formula & symmetry & functional & result \\
\hline
MnAgO$_{3}$ & C2/m & ML-r²SCAN & CIELAB lightness L* 59.0 \\
CoZr$_{4}$Ge & P4/mcc & ML-r²SCAN & logarithmic volume derivative of the magnetic moment 5.83 \\